Surrogate-model predictions

## P4/mmm NbIr(100) deposited on F4̄3m InSb(110)
ML-predicted r²SCAN+rVV10 results
remark: this method failed a lab check: work of separation
work of interfacial separation: 2.55 J m⁻²

## I4̄2d CuInTe₂(001) deposited on Fm3̄m SnTe(100)
ML-predicted r²SCAN+rVV10 results
work of interfacial separation: 0.5 J m⁻²